formula & space group & theory & estimated E$_{gap}$ [eV] \\
\hline
BeMnCu$_2$Te$_4$ & No. 1 & ML-HSE06 & 0.00 \\
CuY$_2$KS$_4$ & No. 63 & ML-HSE06 & 1.90 \\
Zr$_6$Li$_6$HCl$_{18}$ & No. 1 & ML-HSE06 & 1.36 \\
Hf$_3$YBa$_6$Te$_{14}$ & No. 152 & ML-HSE06 & 0.00 \\
Al$_5$Rb$_5$Se$_4$S$_6$O$_{40}$ & No. 40 & ML-HSE06 & 5.87 \\
CrNaTe$_4$ & No. 10 & ML-HSE06 & 0.15 \\
CdGeTe$_3$ & No. 160 & ML-HSE06 & 0.00 \\
Be$_4$MgCaN$_4$ & No. 124 & ML-HSE06 & 3.83 \\
Zn$_5$Ge$_4$Ta$_2$O$_{18}$ & No. 148 & ML-HSE06 & 4.88 \\
AlTlGeO$_4$ & No. 62 & ML-HSE06 & 4.65 \\
Zn$_2$Si$_2$As$_3$P & No. 2 & ML-HSEsol & 1.72 \\
BiCo$_7$Se$_{16}$ & No. 148 & ML-HSE06 & 0.00 \\
C$_{14}$H$_{16}$FN$_5$O$_3$ & No. 2 & ML-HSE06 & 3.80 \\
SnZn$_7$Mg$_{16}$Se$_8$S$_{16}$ & No. 1 & ML-HSEsol & 2.30 \\
SnLa$_4$Te$_8$ & No. 166 & ML-HSE06 & 0.00 \\
SnLi$_2$Cl$_6$ & No. 58 & ML-HSE06 & 4.13 \\
HgSbO$_3$F & No. 8 & ML-HSE06 & 1.91 \\
Se3Co3GaSiAs & C2 & ML-DD-r2SCANH with spin-orbit coupling & 0.86 \\
KCl$_2$ & No. 88 & ML-HSEsol & 3.97 \\
K3LaBi2S6 & C2/m & ML-HSE06 & 3.03 \\
SnS$_3$O$_9$ & No. 13 & ML-HSE06 & 4.82 \\
Hg2InNbO6 & R-3 & ML-GW (G0W0 from r2SCAN) & 2.59 \\
PtRb$_3$Se$_2$ & No. 58 & ML-HSE06 & 1.23 \\
KCrAsOW$_2$ & No. 74 & ML-HSE06 & 0.00 \\